Approximate values: calculated results with some random noise added.

According to approximate HSE06 + SOC, the segregation energy E_seg from the bulk for the Sn-doped a-Ti0.50Si0.50/Si contact (sample 10, dopant on Si site 1 in the film, coordination 1 Ti + 3 Si) equals about -0.44 eV.
For C on O's site next to Ca on Hf's site in monoclinic HfO2 (P21/c), approximate r²SCAN gives the (−1/0) charge transition level above the VBM as about 2.66 eV.
Property: segregation energy from bulk Si; system: Cu_i at the Si0.5Ge0.5/Si(001) heterointerface (at a coverage of 0.84 × 10¹⁴ atoms cm⁻²) (remark: another sort of site lies lower; the alloy is an ordered stand-in); approximate r²SCAN value: about 0.04 eV.
Applied to GeSe(100) (Pnma) deposited on Cu3AsS4(010) (Pmn21), approximate r2SCAN+rVV10 with HSE06 band edges gives the conduction band offset ΔE_c (positive if lower in Cu3AsS4) as about 0.46 eV.
Using approximate r2SCAN with HSE06 band edges, we find that the p-type Schottky barrier height for TaSi2/AlN(10-10) (remark: this method failed its lab check) is 3.81 eV.
For As for Si in plane 4 (site 1, with 4 Si as neighbours) at a contact of amorphous Ti0.50Si0.50 on Si, sample 3, the approximate r2SCAN (Ansatz, on VASP's structure, k points: 4) segregation energy E_seg from the bulk is 0.02 eV.
The table lists the approximate r2SCAN+rVV10 with HSE06 band edges conduction band offset ΔE_c (positive if lower in As2Te3) for LaAsTe(100) (Pnma) deposited on As2Te3(100) (C2/m) as about 0.3 eV.
Q: What is the approximate r²SCAN lowest energy found relative to the nearest-neighbour configuration for defects 4.67 Å apart in charge state +3 for the niobium–vacancy complex (Nb_{Sn}–v_{O}) in rutile tin dioxide? A: 0.18 eV.
At the approximate r2SCAN (Ansatz, on a learned potential's structure, mesh ang: 32) level, the mean segregation energy ΔE_seg per point defect for a Σ11(332) grain boundary in Rh with C in hole 1, in a 2-fold cell is about -0.2 eV.
Property: segregation energy E_seg from the bulk; system: the C-doped a-Ti0.62Si0.38/Si contact (sample 1, dopant on Si site 7 in the film, coordination 7 Ti + 2 Si); approximate HSE06 + SOC value: 0.31 eV.
Based on approximate r2SCAN+rVV10 with HSE06 band edges, the valence band offset ΔE_v (positive if lower in InTaO4) for I-42m Zr3GeO8(001) on P2/c InTaO4(010) is estimated at -0.17 eV.
